{"compound": "triclinic Sr4Hf3PbO12", "space_group": "P-1, triclinic", "system": "T/K = 300", "method": "ML-r2SCAN", "percent 4-phonon contribution to τ⁻¹ of heat-carrying phonons": 12}
{"compound": "monoclinic Ba2SrSc2Se8", "space_group": "C2/c, monoclinic", "system": "T/K = 300", "method": "ML-r2SCAN+rVV10", "percent 4-phonon contribution to τ⁻¹ of heat-carrying phonons": 10}
{"compound": "orthorhombic BaZnBr4", "space_group": "Pnna, orthorhombic", "system": "T/K = 300", "method": "ML-r2SCAN", "percent 4-phonon contribution to τ⁻¹ of heat-carrying phonons": 18}
{"compound": "monoclinic CaAl4Si2O11", "space_group": "Cc, monoclinic", "system": "T/K = 300", "method": "ML-r2SCAN", "percent 4-phonon contribution to τ⁻¹ of heat-carrying phonons": 4.6}
{"compound": "triclinic MgB4O6F2", "space_group": "P-1, triclinic", "system": "T/K = 300", "method": "ML-r2SCAN", "percent 4-phonon contribution to τ⁻¹ of heat-carrying phonons": 30}
{"compound": "orthorhombic BaAcCuTe3", "space_group": "Cmcm, orthorhombic", "system": "T/K = 300", "method": "ML-r2SCAN+rVV10", "percent 4-phonon contribution to τ⁻¹ of heat-carrying phonons": 15}
{"compound": "orthorhombic Ba4FeNbO8", "space_group": "Cmmm, orthorhombic", "system": "T/K = 300", "method": "ML-r2SCAN+U", "percent 4-phonon contribution to τ⁻¹ of heat-carrying phonons": 7}
{"compound": "SrGa2O4", "space_group": "Pnma", "system": "at 300 K", "method": "ML-r2SCAN", "percent 4-phonon contribution to τ⁻¹ of heat-carrying phonons": 4.3}
{"compound": "trigonal Ni3Fe8TeO18", "space_group": "P3, trigonal", "system": "T/K = 300", "method": "ML-r2SCAN+U", "percent 4-phonon contribution to τ⁻¹ of heat-carrying phonons": 3.7}
{"compound": "orthorhombic ScSF", "space_group": "Pmmn, orthorhombic", "system": "T/K = 300", "method": "ML-r2SCAN", "percent 4-phonon contribution to τ⁻¹ of heat-carrying phonons": 13}
{"compound": "BaBe2P2", "space_group": "P-3m1", "system": "at 300 K", "method": "ML-r2SCAN+rVV10", "percent 4-phonon contribution to τ⁻¹ of heat-carrying phonons": 7}
{"compound": "Tb3CoAlS7", "space_group": "P63", "system": "at 300 K", "method": "ML-r2SCAN", "percent 4-phonon contribution to τ⁻¹ of heat-carrying phonons": 7}
{"compound": "orthorhombic Sc3InO6", "space_group": "Cmc2_1, orthorhombic", "system": "T/K = 300", "method": "ML-r2SCAN", "percent 4-phonon contribution to τ⁻¹ of heat-carrying phonons": 12}
{"compound": "Sn5O2(PO4)2", "space_group": "P-1", "system": "at 300 K", "method": "ML-r2SCAN", "percent 4-phonon contribution to τ⁻¹ of heat-carrying phonons": 26}
{"compound": "tetragonal Sr2ZnO4", "space_group": "I4_1/a, tetragonal", "system": "T/K = 300", "method": "ML-r2SCAN", "percent 4-phonon contribution to τ⁻¹ of heat-carrying phonons": 12}
{"compound": "orthorhombic ScClF6", "space_group": "Cmme, orthorhombic", "system": "T/K = 300", "method": "ML-r2SCAN", "percent 4-phonon contribution to τ⁻¹ of heat-carrying phonons": 23}
{"compound": "Tl2Ge2S5", "space_group": "C2/c", "system": "at 300 K", "method": "ML-r2SCAN+rVV10", "percent 4-phonon contribution to τ⁻¹ of heat-carrying phonons": 20}
{"compound": "La3MnAl2Ag3Te10", "space_group": "P1", "system": "at 300 K", "method": "ML-r2SCAN+rVV10", "percent 4-phonon contribution to τ⁻¹ of heat-carrying phonons": 15}
{"compound": "cubic copper(I) perrhenate", "space_group": "Fd-3m, cubic", "system": "T/K = 300", "method": "ML-r2SCAN+U", "percent 4-phonon contribution to τ⁻¹ of heat-carrying phonons": 26}
{"compound": "triclinic C10H6F4I2N2S", "space_group": "P-1, triclinic", "system": "T/K = 300", "method": "ML-r2SCAN+rVV10", "percent 4-phonon contribution to τ⁻¹ of heat-carrying phonons": 20}
{"compound": "Mg4MnCo2TeO12", "space_group": "P-1", "system": "at 300 K", "method": "ML-r2SCAN+U", "percent 4-phonon contribution to τ⁻¹ of heat-carrying phonons": 4.4}
{"compound": "triclinic CrV(PO4)2H2", "space_group": "P-1, triclinic", "system": "T/K = 300", "method": "ML-r2SCAN+U", "percent 4-phonon contribution to τ⁻¹ of heat-carrying phonons": 12}
{"compound": "triclinic Ca4Zn4Ge7O22", "space_group": "P-1, triclinic", "system": "T/K = 300", "method": "ML-r2SCAN", "percent 4-phonon contribution to τ⁻¹ of heat-carrying phonons": 12}
{"compound": "tetragonal Mg2TeSe", "space_group": "I-42d, tetragonal", "system": "T/K = 300", "method": "ML-r2SCAN+rVV10", "percent 4-phonon contribution to τ⁻¹ of heat-carrying phonons": 13}